Machine-learning estimates, not calculations

Pt(110) [Fm-3m]/GeSe(100) [Pnma] stack | ML-estimated r2SCAN+rVV10 (remark: this method failed a lab check: work of separation) | work of separation per unit area 2.5 J/m^2
HgCdO2(010) [C2/m]/PbSe(100) [Fm-3m] stack | ML-estimated r2SCAN+rVV10 | work of separation per unit area 0.8 J/m^2
Pt3Si(10-1) [C2/m]/Si3Ge(112) [P-4m2] [diamond structure (110)] stack | ML-estimated r2SCAN+rVV10 (remark: this method failed a lab check: work of separation) | work of separation per unit area 3.1 J/m^2
YbPd(110) [Pm-3m]/Rb2PtS2(001) [Immm] stack | ML-estimated r2SCAN+rVV10 (remark: this method failed a lab check: work of separation) | work of separation per unit area 0.9 J/m^2
PrOCl(001) [P4/nmm]/InGaO3(11-20) [P63/mmc] stack | ML-estimated r2SCAN+rVV10 | work of separation per unit area 0.7 J/m^2
Ta3Al2C(100) [P4132]/Sr3SnO(100) [Pm-3m] stack | ML-estimated r2SCAN+rVV10 | work of separation per unit area 2.2 J/m^2
Cmcm InPO4(011) on Pmc21 InGaN2(010) [wurtzite (10-10)] | ML-estimated r2SCAN+rVV10 | work of separation per unit area 1.6 J/m^2
F-43m CdSe(110) on I-42d CuInS2(101) | ML-estimated r2SCAN+rVV10 | work of separation per unit area 0.7 J/m^2
Pd3B(110) [Pnma]/MoGe2(001) [Pnma] stack | ML-estimated r2SCAN+rVV10 | work of separation per unit area 3.2 J/m^2
Pnma SrHfO3(010) on Pbca PdSe2(001) | ML-estimated r2SCAN+rVV10 | work of separation per unit area 0.8 J/m^2
YGe(010) [Cmcm]/Tm(10-11) [P63/mmc] stack | ML-estimated r2SCAN+rVV10 | work of separation per unit area 2.4 J/m^2
NdCd(110) [Pm-3m]/BaGeF6(11-20) [R-3m] stack | ML-estimated r2SCAN+rVV10 (remark: this method failed a lab check: work of separation) | work of separation per unit area 0.8 J/m^2